Machine-learning estimates, not calculations

- m-hafnia, (Si_O + Ta_Hf) complex: ML-predicted hybrid DFT (HSE06) complex binding energy for Si_O²⁺ + Ta_Hf⁺ ⇌ (Si_O–Ta_Hf)³⁺ (positive if bound) 0.14 eV